Estimates from a network trained on simulations for known or invented materials:

At the ML-DFT-r2SCAN level, SmPd5Cu2 (space group I4/mmm) shows a resistivity ρ at 300 K of 10.7 micro-ohm cm.
At the ML-PBEsol+SOC level, GaIr3 (space group Pm-3m, cubic) shows a resistivity ρ at 300 K of 34.4 micro-ohm cm.
According to ML-DFT-r2SCAN, CaNi2GeAs (space group I4mm, tetragonal) has a resistivity ρ at 300 K of 25.1 micro-ohm cm.
According to ML-DFT-r2SCAN, Ti4Fe4Si7Rh7 (space group P-6) has a resistivity ρ at 300 K of 130 micro-ohm cm.
According to ML-DFT-r2SCAN, ordered Ba0.5Sr0.5Ce2Bi (space group Cmcm, orthorhombic) has a resistivity ρ at 300 K of 127 micro-ohm cm.
According to ML-DFT-r2SCAN, Ni7Si (space group Fm-3m, cubic) has a resistivity ρ at 300 K of 10.9 micro-ohm cm.
According to ML-DFT-r2SCAN, Ca2Zn2In3 (space group Pmna, orthorhombic) has a resistivity ρ at 300 K of 27.2 micro-ohm cm.
According to ML-DFT-r2SCAN, Li4Ni3Ge8Pt (space group Cmmm, orthorhombic) has a resistivity ρ at 300 K of 27.3 micro-ohm cm.
At the ML-DFT-r2SCAN level, Ta8C4N3 (space group C2/m, monoclinic) shows a resistivity ρ at 300 K of 39.9 micro-ohm cm.
According to ML-DFT-r2SCAN, Ru2TaIn (space group P4/mmm, tetragonal) has a resistivity ρ at 300 K of 25.8 micro-ohm cm.
At the ML-DFT-r2SCAN level, SrPd2Zn (space group R-3m, rhombohedral) shows a resistivity ρ at 300 K of 10.1 micro-ohm cm.
At the ML-DFT-r2SCAN level, PdGa (space group Pnma, orthorhombic) shows a resistivity ρ at 300 K of 11.2 micro-ohm cm.